To the reader: each result here is what a machine-learned model estimates the named functional would give, not a calculation or measurement. Some random noise has been added.

System: Sb substituting for Si in the interfacial region of Ir (fcc)/Si(111) (remark: an idealized interface); functional: estimated r2SCAN; bulk-to-interface transfer energy (dopant energy at the best interface site minus that in the semiconductor): -0.5 eV.
For a system consisting of diamond-cubic Ge (Fd-3m) containing one Cr atom in an interstitial position attached to the vacancy-centred In4V cluster, the estimated HSE06 capture energy (drop in energy on adding one neutral interstitial to the neutral cluster) is 1.5 eV.
The estimated HSE06 functional places the interstitial detachment energy (cost of moving the added interstitial far from the cluster, all species neutral) for the complex formed when interstitial Ta joins a single Si2V defect in diamond-cubic Ge at 3.9 eV.
We consider Pd(111) on S-terminated Ti2SC(0001) with Cr impurities at 3.2e14 cm⁻² where the two meet (remark: this method has passed no lab check, and failed one on pairs that react), for which the estimated r2SCAN+rVV10 relaxed work of adhesion is about 2.77 J/m^2.
